Estimated by a model fitted to DFT

Task: estimate the estimated HSE06 result for a complex of one Cr atom in an interstitial position and one Ni atom in an interstitial position at nearest-neighbour separation in diamond cubic Si (remark: shallow levels aren't counted).
Answer: +1/0 level, VBM-referenced 1.06 eV

Task: estimate the estimated HSE06 result for a complex of Be at a Ga site and Na substituting for Ga in wurtzite GaN (remark: shallow levels aren't counted).
Answer: E(-2/-3) − E_VBM 2 eV

Task: estimate the surrogate HSE06 result for a complex of a V_B vacancy and a Li_i interstitial in h-BN (remark: shallow levels aren't counted).
Answer: -1/-2 charge-state transition energy above the VBM 3.44 eV

Task: estimate the ML-predicted HSE06 result for the P_N-P_N complex in β-Si3N4 (remark: shallow levels aren't counted).
Answer: +1/0 ionization level above the VBM 1.57 eV